Surrogate-model predictions

wurtzite-derived Mg₂PN₃(100) with a bcc Nb(100) overlayer; ML-r2SCAN+rVV10 (remark: this method failed a lab check: work of separation); work per unit area to separate the interface into two free surfaces 1.87 J/m2
Mo(110) on LaInO3(100) (orthorhombic perovskite structure); ML-r2SCAN+rVV10 (remark: this method failed a lab check: a work of adhesion's change between two substrates); reversible work per unit area to separate the interface into two free surfaces 2.53 J/m2